{"compound": "amorphous Zr77Hf14Nb9 oxide", "method": "ML-r2SCAN with HSE06's shift", "remark": "a learned potential made the glass; this method failed a lab check", "estimated Tauc band gap [eV]": 4.61}
{"compound": "amorphous Sc-doped TiO₂ (14 cation % Sc)", "method": "ML-r2SCAN with HSE06's shift", "remark": "a learned potential made the glass; this method failed a lab check", "estimated Tauc band gap [eV]": 4.07}
{"compound": "a-Si₂₄.₃Y₁₇.₆O₂₄.₄N₃₃.₇", "method": "ML-r2SCAN with HSE06's shift", "remark": "a learned potential made the glass; this method failed a lab check", "estimated Tauc band gap [eV]": 4.19}
{"compound": "amorphous S44As21Se35", "method": "ML-r2SCAN with HSE06's shift", "remark": "a learned potential made the glass; this method failed a lab check", "estimated Tauc band gap [eV]": 1.83}
{"compound": "a-Zr-Ti-Nb-O (cation ratio Zr:Ti:Nb = 59:23:18)", "method": "ML-r2SCAN with HSE06's shift", "remark": "a learned potential made the glass; this method failed a lab check", "estimated Tauc band gap [eV]": 4.29}
{"compound": "a-B-Al-Si-O (cation ratio B:Al:Si = 41:32:27)", "method": "ML-r2SCAN with HSE06's shift", "remark": "a learned potential made the glass; this method failed a lab check", "estimated Tauc band gap [eV]": 7.03}
{"compound": "a-La₂₄.₁Mg₂₀.₅O₅₂.₆N₂.₈", "method": "ML-r2SCAN with HSE06's shift", "remark": "a learned potential made the glass; this method failed a lab check", "estimated Tauc band gap [eV]": 3.87}
{"compound": "amorphous La60Zr30Ti10 oxide", "method": "ML-r2SCAN with HSE06's shift", "remark": "a learned potential made the glass; this method failed a lab check", "estimated Tauc band gap [eV]": 4.79}